Q: What does ML-PBEsol give for Mn₃Hf₃Tm₆Si₃N₁₆ (space group C2)?
A: The bulk modulus B is 190 GPa.